Approximate values from a learned model:

Calculations on C$_{9}$H$_{8}$N$_{4}$ in P4$_{2}$/n with ML-HSE06 yield an estimated energy band gap of 6.07 eV.
Calculations on the β-Al$_{0.5}$In$_{0.25}$Ga$_{1.25}$O$_{3}$–β-ScGaO$_{3}$ heterointerface on β-Al$_{0.75}$In$_{0.5}$Ga$_{0.75}$O$_{3}$(010) with an ML model of a dielectric-dependent hybrid + SOC (remark: this method failed a lab check) yield a valence band offset ΔE$_{v}$ (positive if lower in β-ScGaO$_{3}$) of -0.02 eV.
With ML-HSE06, we obtain for H34C12S2N4O15 in P3m1 an estimated energy band gap of 6.10 eV.
Calculations on a film of Ga$_{4}$GeO$_{8}$(001) on ZrSe$_{3}$(001) with ML-r2SCAN+rVV10 with HSE06 band edges yield a valence band offset ΔE$_{v}$ (positive if lower in ZrSe$_{3}$) of -3.15 eV.
With ML-r²SCAN, we obtain for Sr2NiPdAs4 in Amm2 a formation energy from the elements of -0.83 eV per atom.
With ML-r2SCAN on a learned potential's paths, we obtain for migration of the O vacancy in CdIrO$_{3}$ in Cmcm (path: the easiest) a barrier height for migration of 2.08 eV.
With ML-HSE06, we obtain for a vanadium-on-Zn substitution in Lu$_{2}$ZnO$_{4}$ in Pmn2$_{1}$ (remark: further charges may be stable) a (0/1+) defect level above the top of the valence band of 3.40 eV.
With ML-r²SCAN, we obtain for La$_{3}$Al$_{11}$ in P$\bar{1}$ an estimated energy band gap of 0.00 eV.
With ML-r²SCAN, we obtain for BeSrBiSbO$_{6}$ in F$\bar{4}$3m an average electron effective mass of 0.52 m_0.
With ML-HSE06, we obtain for the (110) facet of AgSr$_{2}$InTe$_{4}$ in I$\bar{4}$2m (from the bulk band edges) an E$_{vac}$ − E$_{VBM}$ of 4.72 eV.
With ML-r²SCAN, we obtain for the (110) facet of ScTi$_{2}$NiIr$_{2}$Al$_{3}$ in Amm2 a workfunction of 3.97 eV.
With ML-r²SCAN, we obtain for CsRb3Ca4Ti4O14 in P21 an elastic shear modulus of 24.9 GPa.
Calculations on the BaSn$_{0.25}$Ti$_{0.75}$O$_{3}$–NaSbO$_{3}$ heterointerface on La$_{0.5}$Y$_{0.5}$AlO$_{3}$(001) with an ML model of a dielectric-dependent hybrid + SOC (remark: this method failed a lab check) yield a valence band offset ΔE$_{v}$ (positive if lower in NaSbO$_{3}$) of 1.09 eV.
Calculations on ordered BeGe$_{0.4}$Si$_{0.6}$N$_{2}$ in Immm with ML-r²SCAN yield a r2SCAN-calculated ε$_{inf}$ of 4.69.
Calculations on non-crystalline GaGeSe (atomic ratio Ga:Ge:Se = 15:52:33) with ML-HSE06 (remark: a learned potential made the glass) yield an estimated band gap excluding tail states of 1.72 eV.
With ML-r2SCAN+rVV10 with HSE06 band edges, we obtain for a Sr-on-K substitution in K$_{2}$ZnSnSe$_{4}$ in P4/nbm (under the most favorable growth conditions for the defect) (remark: further charges may be stable) an energy of defect formation with the Fermi level at the gap centre of 0.23 eV.